# Values estimated by a neural network for materials that may not exist

SnPtNi [No. 74] by ML-DFT-r2SCAN → C44 58.9 GPa
CaCu2GaGe [I4mm] by ML-DFT-r2SCAN → C44 39.6 GPa
BiIn₂Ni₉ [No. 123] by ML-DFT-r2SCAN → C44 96.0 GPa
Ho₈Na₉F₃₃ [No. 58] by ML-DFT-r2SCAN → C44 29.9 GPa
GaLaCa₂Te₄ [No. 10] by ML-r2SCAN+rVV10 → C44 30.2 GPa
Pb₂Pt₄Ru₅Ag₃Ti₆ [No. 162] by ML-DFT-r2SCAN → C44 41.7 GPa
HgCu₂Al₂Be₂Te₃S₄ [No. 8] by ML-r2SCAN+rVV10 → C44 34.9 GPa
AuIr₂TaS₆ [No. 15] by ML-DFT-r2SCAN → C44 29.6 GPa
Ti₄CaO₆ [No. 25] by ML-r2SCAN+U → C44 98.4 GPa
SrIn2 [R-3m] by ML-DFT-r2SCAN → C44 29.9 GPa
Sc₃Si [No. 44] by ML-DFT-r2SCAN → C44 48.3 GPa
Co₃Sc₁₀Sb₃ [No. 189] by ML-DFT-r2SCAN → C44 52.0 GPa
ZrHfGe [No. 139] by ML-DFT-r2SCAN → C44 70.1 GPa
Nd2InTe [R-3m] by ML-r2SCAN+rVV10 → C44 41.1 GPa
Ba3TmIr2C9 [P63/mmc] by ML-DFT-r2SCAN → C44 22.2 GPa
C₇H₁₄ClAsS₂Sn [No. 2] by ML-r2SCAN+rVV10 → C44 6.3 GPa
Cr2Ni5Ru [F-43m] by ML-DFT-r2SCAN → C44 133.4 GPa
Zr₂TiGe₆ [No. 21] by ML-DFT-r2SCAN → C44 81.4 GPa
Bi₂In₃ [No. 167] by ML-r2SCAN+rVV10 → C44 9.4 GPa
Y2ScAs3 [P-3m1] by ML-DFT-r2SCAN → C44 70.4 GPa
La3SnO2 [Immm] by ML-r2SCAN+rVV10 → C44 33.1 GPa
CdCa₂As₂ [No. 36] by ML-r2SCAN+rVV10 and r2SCAN → C44 26.1 GPa
MgBa₄Te₅ [No. 71] by ML-DFT-r2SCAN → C44 13.4 GPa
Na2GeCl4 [Pbam] by ML-r2SCAN+U → C44 11.5 GPa
Ru₈Ni₃ [No. 12] by ML-DFT-r2SCAN → C44 183.6 GPa
LaAuBa [No. 62] by ML-DFT-r2SCAN → C44 12.4 GPa
PdIrPGe [No. 99] by ML-DFT-r2SCAN → C44 46.7 GPa
CoGe2Ni [P4/mmm] by ML-DFT-r2SCAN → C44 56.4 GPa
Li₂CdSiO₄ [No. 23] by ML-DFT-r2SCAN → C44 51.5 GPa
Al₆C₂Mg₃S [No. 12] by ML-DFT-r2SCAN → C44 42.2 GPa
Sc2Ni3PbGe4 [P-4m2] by ML-DFT-r2SCAN → C44 36.4 GPa
CoYNdSi₃ [No. 111] by ML-DFT-r2SCAN → C44 70.5 GPa